Surrogate-model predictions

Fm-3m LaTe(100)/Pm-3n V₃Ge(110) junction; ML-r2SCAN+rVV10; work of separation (WoS) 2.08 J/m2
Fm-3m CoSi2(110) on Cmcm CaPtO3(110); ML-r2SCAN+rVV10 (remark: this method failed a lab check: work of separation); work of separation (WoS) 3.49 J/m2
Fm-3m LaMg₃(110)/Fm-3m Ag(100) junction; ML-r2SCAN+rVV10; work of separation (WoS) 2.03 J/m2
Au(001) on top of aluminium diboride-structured YB₂(10−11); ML-r2SCAN+rVV10 (remark: this method has passed no lab check, and failed one on pairs that react); interfacial cleavage energy 2.85 J/m2
C2/m NbAs₂(20-1)/I4/mmm Li₂CN₂(100) junction; ML-r2SCAN+rVV10 (remark: this method failed a lab check: work of separation); work of separation (WoS) 0.5 J/m2
Pm-3m Cu3Au(100) on Im-3m K(100); ML-r2SCAN+rVV10; work of separation (WoS) 1.18 J/m2
P6₄22 TaSi₂(10-10)/R-3m NaLuS₂(0001) junction; ML-r2SCAN+rVV10 (remark: this method failed a lab check: work of separation); work of separation (WoS) 1.13 J/m2
Fm-3m NbN(100)/Fm-3m LaTe(100) junction; ML-r2SCAN+rVV10; work of separation (WoS) 1.29 J/m2
Pnma PtGe(101) on R-3c InF3(10-11); ML-r2SCAN+rVV10 (remark: this method failed a lab check: work of separation); work of separation (WoS) 0.67 J/m2
Fm-3m LaS(100)/Pnnm OsP₂(101) junction; ML-r2SCAN+rVV10 (remark: this method failed a lab check: work of separation); work of separation (WoS) 2.32 J/m2
P6₃/m Si₃N₄(11-20)/P3₁21 Te(10-10) junction; ML-r2SCAN+rVV10; work of separation (WoS) 0.99 J/m2
Pm-3m LiTl(110)/P2₁/m V₂O₅(001) junction; ML-r2SCAN+rVV10 (remark: this method failed a lab check: work of separation); work of separation (WoS) 1.96 J/m2
Pm-3m NdHg(111)/Cmcm ScGe₂(010) junction; ML-r2SCAN+rVV10; work of separation (WoS) 2.22 J/m2
Fm-3m MgO(100)/R-3m RbHoO₂(0001) junction; ML-r2SCAN+rVV10; work of separation (WoS) 0.17 J/m2
P6/mmm AlB₂(10-11)/Fm-3m Cu(110) junction; ML-r2SCAN+rVV10; work of separation (WoS) 2.83 J/m2
Pm-3m TbHg(100)/R-3m Bi₄Se₃(0001) junction; ML-r2SCAN+rVV10; work of separation (WoS) 3.16 J/m2